compound, space group, functional, estimated band gap [eV]
triclinic ordered K1.5Rb0.5HgI2Br2, P-1, ML-hybrid DFT (HSE06), 3.17
orthorhombic La4As3P9N24, Pca21, ML-hybrid DFT (HSE06), 3.81
KAgAl2Cl8, R-3, ML-hybrid DFT (HSE06), 5.45
monoclinic CrTiTe4, P2/m, ML-hybrid DFT (HSE06), 0.00
tetragonal CaSiP2, I-42d, ML-hybrid DFT (HSE06), 1.83
orthorhombic Ti5Mn2P6O27, Cccm, ML-hybrid DFT (HSE06), 2.88
monoclinic CsKTeO4, Cm, ML-hybrid DFT (HSE06), 4.62
BaSrRuH6, F-43m, ML-hybrid DFT (HSE06), 3.61
triclinic C6H5O2N, P-1, ML-hybrid DFT (HSE06), 3.51
monoclinic Na2NbSbO6, Cm, ML-hybrid DFT (HSE06), 4.02
Sc4NbGa3Te3O21, P-31c, ML-hybrid DFT (HSE06), 2.99
orthorhombic Ti2PtO5, Cmcm, ML-hybrid DFT (HSE06), 1.33
monoclinic NiB2C2, Pm, ML-hybrid DFT (HSE06), 0.00
tetragonal Na2AgNbS4, P-42m, ML-hybrid DFT (HSE06), 3.11
triclinic K2TlAgBF9, P-1, ML-hybrid DFT (HSE06), 2.66
GeMo2N4, Pc, ML-hybrid DFT (HSE06), 0.22
tetragonal Na2GaFeO4, I-4, ML-hybrid DFT (HSE06), 4.37
triclinic ZnInGaTeSe3, P1, ML-hybrid DFT (HSE06), 2.01
rhombohedral BaV(BO3)2, R-3, ML-hybrid DFT (HSE06), 2.69
monoclinic Ba3SnSb, P21/c, ML-hybrid DFT (HSE06), 0.50
tetragonal La3CrN5, I4/mcm, ML-DD-RSH-CAM with spin-orbit coupling, 1.36
monoclinic ScTi2S4, C2/m, ML-hybrid DFT (HSE06), 0.42
rhombohedral Ca3Ga2As2S2, R-3m, ML-hybrid DFT (HSE06), 1.23
Zr3TiMo8O32, C2, ML-DD-RSH-CAM with spin-orbit coupling, 5.47
orthorhombic GeUO4, Imma, ML-hybrid DFT (HSE06), 2.84
triclinic SrCoNpO5, P-1, ML-hybrid DFT (HSE06), 2.61
trigonal YInSe3, P3m1, ML-hybrid DFT (HSE06), 1.38
orthorhombic InWO4, Pmm2, ML-hybrid DFT (HSE06), 1.42
rhombohedral ordered Sc2Te1.5Se1.5, R3m, ML-hybrid DFT (HSE06), 0.88
tetragonal MnGa2S4, I-42m, ML-DD-RSH-CAM with spin-orbit coupling, 3.42
tetragonal Cd3Te2F2, P42/nmc, ML-hybrid DFT (HSE06), 1.13
rhombohedral PuNpO4, R-3m, ML-hybrid DFT (HSE06), 2.14